Estimates for ideal, clean interfaces

Fm-3m Cu(110) on F-43m ErNiSb(110); surrogate r²SCAN+rVV10 (remark: this method failed a lab check: work of separation); interface separation energy: 2.7 J m⁻²
P6_3/mcm Hf5Si3(10-10)/R-3c lanthanum aluminate (10-14); surrogate r²SCAN+rVV10 (remark: this method failed a lab check: work of separation); interface separation energy: 2.4 J m⁻²
P4/nmm BaZrN2(001)/P-4m2 InGaAs2(001) [zincblende (100)]; surrogate r²SCAN+rVV10; interface separation energy: 1.4 J m⁻²
iridium monosilicide (011) covered by gallium(010); surrogate r²SCAN+rVV10 (remark: this method has passed no lab check, and failed one on pairs that react); work of interfacial separation per unit area: 2.4 J m⁻²
I4/mmm dysprosium oxytelluride (102)/R3m indium monoselenide (0001); surrogate r²SCAN+rVV10; interface separation energy: 0.3 J m⁻²
P63/mmc BaAgSb(0001) on P-3m1 SrMg2Sb2(0001); surrogate r²SCAN+rVV10; interface separation energy: 0.8 J m⁻²
P6/mmm ytterbium disilicide (11-21)/P6_3mc molybdenum mononitride (10-11); surrogate r²SCAN+rVV10; interface separation energy: 2.5 J m⁻²
Pm-3m YbIn(100)/P-31m ditantalum nitride (0001); surrogate r²SCAN+rVV10; interface separation energy: 3.2 J m⁻²
Cmcm Hf3AlN(010)/I4/mmm hafnium dihydride (101); surrogate r²SCAN+rVV10; interface separation energy: 3.1 J m⁻²
Pnma platinum silicide (100)/P2_1/c Co2Al9(101); surrogate r²SCAN+rVV10; interface separation energy: 3.4 J m⁻²
P-31c Ti6O(0001) on I-42d CuPN2(100); surrogate r²SCAN+rVV10 (remark: this method failed a lab check: work of separation); interface separation energy: 4.2 J m⁻²
Pm-3m Ti3AlC(111)/Fm-3m potassium oxide (111); surrogate r²SCAN+rVV10 (remark: this method failed a lab check: work of separation); interface separation energy: 0.7 J m⁻²
R-3m Ti5Al2C3(0001)/Pnma barium carbonate (100); surrogate r²SCAN+rVV10 (remark: this method failed a lab check: work of separation); interface separation energy: 1.5 J m⁻²
P-4m2 AlInP2(001) [zincblende (100)]/Pm-3m strontium titanate (100); surrogate r²SCAN+rVV10; interface separation energy: 1.2 J m⁻²
Pm-3m LaZn(111)/C2/m Ta2Te3(20-1); surrogate r²SCAN+rVV10; interface separation energy: 1.3 J m⁻²
Pm-3m cobalt aluminide (110)/Pm-3n niobium-tin(110); surrogate r²SCAN+rVV10; interface separation energy: 3.9 J m⁻²
Fm-3m PmPo(100) on Im-3m V(100); surrogate r²SCAN+rVV10; interface separation energy: 2.1 J m⁻²
I4/mmm titanium hydride (112)/Pnma yttrium fluoride (010); surrogate r²SCAN+rVV10 (remark: this method failed a lab check: work of separation); interface separation energy: 1.1 J m⁻²
Pnma Pt3Ge2(101)/Pbca zinc monoarsenide (100); surrogate r²SCAN+rVV10 (remark: this method failed a lab check: work of separation); interface separation energy: 1.4 J m⁻²
R-3 magnesium titanate (0001)/Pnma magnesium tetraboride (100); surrogate r²SCAN+rVV10; interface separation energy: 1.4 J m⁻²
C2/m arsenic telluride (201)/F-43m TaRuSb(110); surrogate r²SCAN+rVV10; interface separation energy: 1.7 J m⁻²
R-3m Ti5Al2C3(0001)/P-31m strontium metaantimonate (11-20); surrogate r²SCAN+rVV10 (remark: this method failed a lab check: work of separation); interface separation energy: 5.1 J m⁻²
Sr-terminated strontium hafnate (010) covered by lead(111); surrogate r²SCAN+rVV10 (remark: this method failed a lab check: a work of adhesion's change between two substrates); work of interfacial separation per unit area: 0.6 J m⁻²
Pm-3m HfIr3(100)/F-43m zinc selenide (110); surrogate r²SCAN+rVV10 (remark: this method failed a lab check: work of separation); interface separation energy: 2.2 J m⁻²